Machine-learning estimates, not calculations

{"compound": "SiC", "space_group": "P63mc", "system": "Lu_Si–V_Si pair carrying total charge +1, 4H", "method": "surrogate r2SCAN", "migration barrier [eV]": 5.79}